{"formula": "Fe2Cu4Zn3", "sg": "Fmmm", "xc": "ML-DFT (r2SCAN)", "interband ε2 (1.25 eV)": 28.8}
{"formula": "ThRb2As2", "sg": "P-3m1", "case": "evaluated at temperature T = 300 K", "xc": "ML-DFT (r2SCAN)", "tunnelling percent of conductivity": 4.7}
{"formula": "Ba2AgAu2Al", "sg": "Ibam", "xc": "ML-DFT (r2SCAN)", "unscreened plasma energy of free electrons [eV]": 3.48}
{"formula": "Cs2HfIBr5", "sg": "I4mm", "xc": "ML-r2SCAN+rVV10 shifted to the HSE06 gap", "direct absorption at 589 nm [per μm]": 0.0}
{"formula": "PbY2PdO5", "sg": "P4/mbm", "xc": "ML-DFT (r2SCAN)", "total infrared intensity [km/mol]": 7918}
{"formula": "Sc6Mn12Co3Ir5Pd10", "sg": "P21/m", "xc": "ML-DFT (r2SCAN)", "absorption of a small sphere in water (700 to 1350 nm) [μm²/μm³]": 4.55}
{"formula": "BiCuS2(001)/hexagonal GaN(11-20)", "xc": "ML-r2SCAN+rVV10", "interface dipole [eV]": 0.02}
{"formula": "MnPbF4", "sg": "C2", "xc": "ML-r2SCAN+U+rVV10", "mean field temperature [K]": 34}